# ML estimates

formula	space group	system	functional	remark	result
a-Ge28In33Se39	-	-	ML-r2SCAN meta-GGA	a learned potential made the glass	static relative permittivity 26.3
orthorhombic ZnGa2SnN4	Pmn2_1, no. 31	(110) slab	an ML model of the study of adsorption in HSE06+D4 (starting from r2SCAN's structures)	-	E_ads(S) from HSE06+D4 -0.18 eV
trigonal C3O3N2	P31m, no. 157	-	ML-r2SCAN, quasi-harmonic to first order	-	r²SCAN orientation-averaged coefficient of linear thermal expansion at room temperature 23.5 10⁻⁶/K
SrN2O6(110) (Pa-3)/CaF2(110) (Fm-3m) heterojunction, coincidence cell 3	-	-	ML-r2SCAN+rVV10 with HSE06 band edges	-	VBM of SrN2O6 relative to CaF2 1.08 eV
V3Si/ZnO(000-1) Schottky contact	-	-	ML-r2SCAN meta-GGA	-	specific interface energy γi -1.26 J/m2
monolayer HfSe2 on Ir(111)	-	-	ML-r2SCAN+rVV10	-	energy per unit area to separate the interface into unrelaxed slabs 1.15 J/m2
monoclinic Y2ZrO5	P2_1/c, no. 14	-	ML-r2SCAN meta-GGA	-	static dielectric constant 26.6
Al0.875Ga0.125As0.625P0.375/In0.3125Al0.6875As0.0625P0.9375 on InP(001)	-	-	ML-HSE06 + spin-orbit coupling	this method failed a lab check	CBM of In0.3125Al0.6875As0.0625P0.9375 relative to Al0.875Ga0.125As0.625P0.375 0.03 eV
Na23Ga3Po2O22	C2/m	-	ML-HSE06 hybrid DFT	-	predicted band gap 2.61 eV
orthorhombic Ca2Pd2Zn	Immm, no. 71	-	ML-r2SCAN meta-GGA	-	ωp 5.20 eV
a-Ge17P53Se30	-	-	ML-r2SCAN with HSE06's shift	a learned potential made the glass; this method failed a lab check	predicted Tauc bandgap Eg 1.24 eV
orthorhombic CdSnAsP	I2_12_12_1, no. 24	-	ML-HSEsol	without LO-TO splitting	ω_max(Γ) 329 cm-1
monoclinic ordered Sn0.5Ge0.5PO4	C2/m, no. 12	-	ML-HSE06 hybrid DFT	-	predicted band gap 5.22 eV
tetragonal Li2Ti3Pt2AuIn3	I-4m2, no. 119	-	ML-HSEsol	-	electronic part of the relative permittivity (εel) 20.5
rhombohedral Nb8Ru13Ge7	R3m, no. 160	neutral Nb vacancy (V_Nb), under niobium-rich conditions	ML-r2SCAN meta-GGA	-	formation energy 0.99 eV
amorphous Se52Y25Al23 oxynitride with 31% N	-	-	ML-r2SCAN meta-GGA	a learned potential made the glass	predicted bandgap with tail states 2.61 eV